Machine-learning estimates for real and hypothetical materials:

ZnGeN2(010)/ZrTe(10-10) / ML-r2SCAN+rVV10 (remark: this method failed a lab check) / W_sep: 0.59 J/m^2
I41/a ZrGeO4(001) on Pm-3m RbHgF3(110) / ML-r2SCAN+rVV10 (remark: this method failed a lab check) / W_sep: 1.04 J/m^2
Li(111)/Ru(10-11) / ML-r2SCAN+rVV10 (remark: this method failed a lab check) / W_sep: 2.75 J/m^2
YbIn(110)/Si2CN4(100) / ML-r2SCAN+rVV10 (remark: this method failed a lab check) / W_sep: 1.70 J/m^2
Ca(100)/CoAl(110), coincidence cell 2 / ML-r2SCAN+rVV10 (remark: this method failed a lab check) / W_sep: 2.06 J/m^2
P63/mmc Pt2Si3(0001) on Pm-3m PdCu3(111) / ML-r2SCAN+rVV10 (remark: this method failed a lab check) / W_sep: 3.00 J/m^2
Ti2InN(0001)/Ba3Nb2O8(0001) / ML-r2SCAN+rVV10 (remark: this method failed a lab check) / W_sep: 1.02 J/m^2
AuSn(10-10)/MgF2(110) / ML-r2SCAN+rVV10 (remark: this method failed a lab check) / W_sep: 0.33 J/m^2
hexagonal MoS2(0001)/TaN(11-20) [P-62m] / ML-r2SCAN+rVV10 (remark: this method failed a lab check) / W_sep: 0.39 J/m^2
OsP2(101)/MgCl2(0001) / ML-r2SCAN+rVV10 (remark: this method failed a lab check) / W_sep: 0.28 J/m^2
YTaO4(11-1)/MgO(100) / ML-r2SCAN+rVV10 (remark: this method failed a lab check) / W_sep: 1.10 J/m^2
cubic La(100)/LaBi(100) / ML-r2SCAN+rVV10 (remark: this method failed a lab check) / W_sep: 1.35 J/m^2
HgF2(100)/MoSi2(001) / ML-r2SCAN+rVV10 (remark: this method failed a lab check) / W_sep: 3.63 J/m^2
Ti3Al(0001)/Ca3SnO(100) / ML-r2SCAN+rVV10 (remark: this method failed a lab check) / W_sep: 1.74 J/m^2
La2Zr2O7(110)/Ge(100), coincidence cell 2 / ML-r2SCAN+rVV10 (remark: this method failed a lab check) / W_sep: 0.85 J/m^2
LiPd(10-10)/Sb2S3(100) / ML-r2SCAN+rVV10 (remark: this method failed a lab check) / W_sep: 1.57 J/m^2
NaCl(100)/RbTmO2(0001) / ML-r2SCAN+rVV10 (remark: this method failed a lab check) / W_sep: 0.12 J/m^2
ilmenite-type CaSnO3(01-12)/SnO2(101) / ML-r2SCAN+rVV10 (remark: this method failed a lab check) / W_sep: 2.07 J/m^2
I41md TaP(101) on F-43m ZnS(111)A / ML-r2SCAN+rVV10 (remark: this method failed a lab check) / W_sep: 1.50 J/m^2
monoclinic HfZrO4(10-2) [ferroelectric hafnia (210)]/SrTe(100) / ML-r2SCAN+rVV10 (remark: this method failed a lab check) / W_sep: 0.84 J/m^2
P63/mmc MoS2(0001) on Fd-3m Fe3O4(100) / ML-r2SCAN+rVV10 (remark: this method failed a lab check) / W_sep: 0.57 J/m^2
Mg(0001)/cubic C(111), coincidence cell 2 / ML-r2SCAN+rVV10 (remark: this method failed a lab check) / W_sep: 4.34 J/m^2
I-42d CuInTe2(001) on F-43m AlSb(111)B / ML-r2SCAN+rVV10 (remark: this method failed a lab check) / W_sep: 1.65 J/m^2
TmAu(110)/Nb5Se4(110) / ML-r2SCAN+rVV10 (remark: this method failed a lab check) / W_sep: 1.61 J/m^2